Source of all values: a machine-learned model estimating the named method's output, not calculations or measurements. Some random noise has been added.

The ML-r2SCAN prediction for the best-site segregation energy of one lithium atom in an interstitial position at the interface of Si(001) with an overlayer of Mg (remark: an idealized interface) is about 0.06 eV.
Based on ML-HSE06, the binding energy (positive if they attract) (between neutral defects) for a complex of a nitrogen interstitial defect and tin incorporated on the germanium sublattice (Nᵢ–Sn_Ge) in zinc-blende SiGe (an ordered alloy) is estimated at about 0.5 eV.
Next is the nitrogen-on-Si substitution located at the SiGe(110)/Ti (hcp) boundary (remark: an idealized interface), where ML-r2SCAN puts the best-site segregation energy at about -3.27 eV.
If you need the complex binding energy for neutral defects (positive = bound) for a Pt_i-N_Ge pair in zinc-blende SiGe (long-range-ordered alloy), ML-HSE06 gives about 1.5 eV.
Based on ML-r2SCAN, the dopant segregation energy for tin on the Ge sublattice placed at the Ag-on-Ge(001) interface (remark: an idealized interface) is estimated at about -0.37 eV.
